Surrogate-model predictions

With estimated r2SCAN+rVV10, we obtain for Imma NiFe2O4(100) [spinel (110)] on Fd-3m Mg2GeO4(110) a work of separation W_sep of 4.6 J m-2. Calculations on fluorite-type NiSi2(110) deposited on fcc Pt(100) with estimated r2SCAN+rVV10 yield a work of separation W_sep of 4.5 J m-2. Calculations on hexagonal Ti(0001) deposited on cubic Na2S(111) with estimated r2SCAN+rVV10 (remark: this method failed a lab check: work of separation) yield a work of separation W_sep of 0.8 J m-2. With estimated r2SCAN+rVV10, we obtain for trigonal SiTe2(10-10) deposited on hexagonal PdTe(0001) a work of separation W_sep of 1.3 J m-2. Calculations on Fm-3m Rb2PbCl6(110) on P2/c MgWO4(110) with estimated r2SCAN+rVV10 yield a work of separation W_sep of 0.4 J m-2. Calculations on monoclinic Pt5Se4(001) deposited on hexagonal Pd2Si(10-10) with estimated r2SCAN+rVV10 yield a work of separation W_sep of 2 J m-2. Calculations on trigonal Sb2Te(0001) deposited on cubic AuZn(100) with estimated r2SCAN+rVV10 yield a work of separation W_sep of 1 J m-2. With estimated r2SCAN+rVV10, we obtain for Fm-3m Pd(111) on Pnma InSbS3(001) (remark: this method failed a lab check: work of separation) a work of separation W_sep of 1.7 J m-2. With estimated r2SCAN+rVV10, we obtain for orthorhombic Cu2GeTe3(010) deposited on β-W(110) a work of separation W_sep of 2.8 J m-2. Calculations on Pm-3m ScRh3(111) on I4/mmm In(101) with estimated r2SCAN+rVV10 yield a work of separation W_sep of 2.9 J m-2. With estimated r2SCAN+rVV10, we obtain for cubic ZrC(100) deposited on tetragonal Zr3GeO8(001) (remark: this method failed a lab check: work of separation) a work of separation W_sep of 1.5 J m-2. Calculations on CuZn(110) on a NiGe(210) substrate with estimated r2SCAN+rVV10 (remark: this method has passed no lab check, and failed one on pairs that react) yield a work of separation W_sep of 2.4 J m-2. With estimated r2SCAN+rVV10, we obtain for Pnnm PtGe2(110) on P4/mmm PdHg(111) a work of separation W_sep of 2.3 J m-2. With estimated r2SCAN+rVV10, we obtain for cubic TbHg(111) deposited on trigonal CaI2(0001) (remark: this method failed a lab check: work of separation) a work of separation W_sep of 0.5 J m-2. Calculations on fcc Al(100) deposited on tetragonal Cu2HgGeS4(103) with estimated r2SCAN+rVV10 (remark: this method failed a lab check: work of separation) yield a work of separation W_sep of 1.2 J m-2. With estimated r2SCAN+rVV10, we obtain for cubic TbHg(100) deposited on cubic BaSe(100) (remark: this method failed a lab check: work of separation) a work of separation W_sep of 0.9 J m-2.